Estimated by a model fitted to DFT

## P6/mmm NdGa2(10-11) on Pbca ZnSb(010)
ML-predicted r2SCAN+rVV10 results
remark: this method failed a lab check: work of separation
work of separation: 1.4 J/m²

## film of tetragonal Ga$_2$AsP(100) [zincblende (110)] on cubic perovskite KMgH$_3$(100)
ML-predicted r2SCAN+rVV10 results
work of separation: 0.7 J/m²

## Ti(0001) coating on litharge-type PbO(001)
ML-predicted r2SCAN+rVV10 results
remark: this method failed a lab check: a work of adhesion's change between two substrates
work of separation: 0.9 J/m²

## film of hexagonal BN(0001) on orthorhombic InGaN$_2$(010) [wurtzite (10-10)]
ML-predicted r2SCAN+rVV10 results
work of separation: 0.6 J/m²

## film of cubic ZrRu(110) on hexagonal Co(10$\bar{1}$1)
ML-predicted r2SCAN+rVV10 results
work of separation: 4.4 J/m²

## film of rhombohedral KLaO$_2$(0001) on hexagonal BaAgSb(10$\bar{1}$2)
ML-predicted r2SCAN+rVV10 results
work of separation: 0.3 J/m²

## film of 1T-PtTe$_2$(0001) on hexagonal NbN(10$\bar{1}$0)
ML-predicted r2SCAN+rVV10 results
work of separation: 0.5 J/m²

## film of hexagonal Pt$_2$Ge(10$\bar{1}$1) on B1 MgO(100)
ML-predicted r2SCAN+rVV10 results
remark: this method failed a lab check: work of separation
work of separation: 0.9 J/m²

## film of trigonal Ge$_2$As$_2$Te$_5$(0001) on cubic MnS(100)
ML-predicted r2SCAN+rVV10 results
work of separation: 0.4 J/m²

## film of cubic PrB$_6$(111) on body-centered cubic V(100)
ML-predicted r2SCAN+rVV10 results
work of separation: 3.5 J/m²

## P63/mmc Os(0001) on I4/mmm ZrH2(101)
ML-predicted r2SCAN+rVV10 results
work of separation: 3.6 J/m²

## film of hexagonal CaAgP(10$\bar{1}$0) on tetragonal AuI(001)
ML-predicted r2SCAN+rVV10 results
work of separation: 0.5 J/m²